## (001)-oriented GeIr₄S₈ surface in P4̄
ML-r²SCAN+rVV10 results
ionization potential: 5.2 eV

## CsMg2Zn2P3 in Pmmm, (103) surface
ML-r2SCAN results
ionization potential: 3.6 eV

## (001)-oriented CuBiTe₂ surface in I4̄2d
ML-r2SCAN results
ionization potential: 4.8 eV

## GeSi in R-3m, (10-14) surface
ML-r2SCAN results
ionization potential: 4.9 eV

## (101̄1)-oriented CsKSeO₃ surface in P3̄m1
ML-r2SCAN results
ionization potential: 4.5 eV

## MoO2I2 in I4/m, (110) surface
ML-r²SCAN+D4 results
ionization potential: 5.9 eV

## (041)-oriented Tl₅Br₂N₃O₁₀ surface in Pbam
ML-r²SCAN+rVV10 results
ionization potential: 5.9 eV

## Cs2NaTaTe4 in C2/c, (110) surface
ML-r²SCAN+rVV10 results
ionization potential: 4.4 eV

## (011̄2)-oriented MgZn₂GaN₃ surface in R3m
ML-r2SCAN results
ionization potential: 4.3 eV

## (100)-oriented Zr₉Si₂GeO₂₄ surface in F4̄3m
ML-r2SCAN results
ionization potential: 7.1 eV

## (001)-oriented Sc₄SeS₅ surface in Cm
ML-r²SCAN+rVV10 results
ionization potential: 6.4 eV

## (100)-oriented Fe₂MoO₆ surface in P4̄2₁m
ML-r2SCAN results
ionization potential: 7.3 eV

## (403̄)-oriented LaO₂ surface in C2/m
ML-r²SCAN+rVV10 results
ionization potential: 4.9 eV

## (100)-oriented Ac₂TeSe₂ surface in I4̄2d
ML-r²SCAN+rVV10 results
ionization potential: 5.0 eV

## SrLaO2I in Cmcm, (130) surface
ML-r²SCAN+rVV10 results
ionization potential: 4.5 eV

## (201̄)-oriented CsKGeSeS₂ surface in C2/m
ML-r²SCAN+rVV10 results
ionization potential: 4.5 eV

## YAsS3 in P21/m, (001) surface
ML-r²SCAN+D4 results
ionization potential: 6.3 eV

## (0001)-oriented Sr(OCs)₂ surface in P3̄m1
ML-r²SCAN+rVV10 results
ionization potential: 1.6 eV

## (111)-oriented Ac₂O₃ surface in Ia3̄
ML-r2SCAN results
ionization potential: 4.5 eV

## (0001)-oriented Na₆CoSe₄ surface in P6₃mc
ML-r²SCAN+D4 results
ionization potential: 3.1 eV

## (001)-oriented NbAsS₅ surface in P1̄
ML-r²SCAN+rVV10 results
ionization potential: 5.9 eV

## (011̄2)-oriented KErO₂ surface in R3̄m
ML-r2SCAN results
remark: 4f levels left out
ionization potential: 3.9 eV

## (0001)-oriented Cs₃La₂F₉ surface in P6₃/mmc
ML-r²SCAN+U results
ionization potential: 7.4 eV

## (001)-oriented SbAsS₄ surface in P2₁/m
ML-r²SCAN+rVV10 results
ionization potential: 6.0 eV

## (110)-oriented SnGeSe₄ surface in I4̄3m
ML-r2SCAN results
ionization potential: 5.9 eV

## CuAl5Te8 in F-43m, (110) surface
ML-r²SCAN+rVV10 results
ionization potential: 5.2 eV

## CsGdSiS4 in P212121, (001) surface
ML-r2SCAN results
ionization potential: 4.0 eV

## (001)-oriented KRbLi₂Ga₄O₈ surface in P1̄
ML-r2SCAN results
ionization potential: 4.9 eV

## (110)-oriented Rh₂TeO₆ surface in Pnnm
ML-r²SCAN+U results
ionization potential: 6.4 eV

## W18TcS35 in P3m1, (20-21) surface
ML-r²SCAN+rVV10 results
ionization potential: 5.2 eV

## Bi2GaAsTe6 in R-3, (11-20) surface
ML-r²SCAN+rVV10 results
ionization potential: 5.1 eV

## (001)-oriented InGaS₂ surface in P2₁/m
ML-r2SCAN results
ionization potential: 5.8 eV